Rough figures, taken from calculations and perturbed at random.

With the approximate HSE functional, the binding energy (positive if they attract) (F_O(-1) + v_O(0) → F_O–v_O(-1)) for the vacancy–fluorine complex (VO–FO) in theta-aluminium oxide works out to 1.05 eV.
Approximate HSE06 with spin–orbit coupling predicts the segregation energy from the bulk for P in a void on the film side of the a-Hf$_{0.50}$Si$_{0.50}$/Si interface (sample 3, site 2, coordinated by 3 Hf and 5 Si) (remark: the film changed) to be -0.07 eV.
Property: top of the highest hop in which the guest moves; system: vacancy-assisted diffusion of substitutional zinc on boron sites in zinc-blende boron monoarsenide (F-43m, q = -4) (remark: The guest and the vacancy have formal charges of one sign, so they may repel, and be kept together only by the definition; In r2SCAN a form with the empty site further from the guest, or the host further rearranged, lies up to 0.2 eV below the lowest compact form; The r2SCAN search in 216 sites also met a path whose top is at only about 3.1 eV); approximate HSE value: 1.78 eV.
The entry for the vacancy–strontium complex (VAl–SrLa) in rhombohedral perovskite lanthanum aluminum oxide records the approximate HSE binding energy (positive if they attract) (Fermi level at mid-gap) as about -0.6 eV.
The approximate HSE prediction for the binding energy (positive if they attract) (Be_Si(-2) + P_C(+1) → Be_Si–P_C(-1)) of the phosphorus–beryllium complex (PC–BeSi) in 4H-carborundum (P6$_3$mc) is 2.0 eV.
Based on approximate r²SCAN, the segregation energy per defect for a (10-11) GB in Ru interstitially doped with B at positions 1 and 3 is estimated at -1.41 eV.
Property: segregation energy per defect; system: the Cu Σ17(223) boundary (O in interstitial void no. 1); approximate r²SCAN value: about -0.8 eV.
Density functional theory with approximate r²SCAN puts the transition level above valence band (+2/0) for the vacancy–vacancy complex (VZr–VO) in zirconium(IV) silicate (I4$_1$/amd) (remark: the host may rearrange around v_O–v_Zr(+2); v_O–v_Zr(+2) may not be converged) at -0.6 eV.
The predicted top of the highest hop in which the guest moves for vacancy-assisted diffusion of substitutional ruthenium on molybdenum sites in molybdenum, using approximate r²SCAN, is about 0.96 eV.
Approximate r2SCAN (VASP, relaxed) shift of the electron barrier for sample 2 of the contact of amorphous Ni$_{0.50}$Si$_{0.50}$ on silicon with Si replaced by B at plane 2, site 2 (4 Si neighbours): about 0.34 eV.
The approximate HSE value of the migration barrier (along [0 0 1]) for migration of the arsenic interstitial in β-gallia (C2/m, q = +5) (remark: r2SCAN's barrier changed by +0.31 eV from the smaller supercell to the larger, so it may not be converged in the cell's size; In r2SCAN a form with the displaced host atom further from the guest, or the host further rearranged, lies up to 0.4 eV below the lowest compact form) is about 1.26 eV.
Note that the approximate HSE binding energy (positive if they attract) (between neutral defects) for the nitrogen–nitrogen complex (NGe–NGe) in germanium is about 2.11 eV.
Approximate r²SCAN | migration of the germanium interstitial in rhombohedral lanthanum aluminum oxide (R-3c, q = +4) | upper bound on the migration barrier (in all three dimensions) | 2.08 eV
Note on vacancy-assisted diffusion of substitutional tin on hafnium sites in monoclinic hafnium dioxide (P2$_1$/c, q = -4): top of the highest hop in which the guest moves with approximate HSE is 2.69 eV.
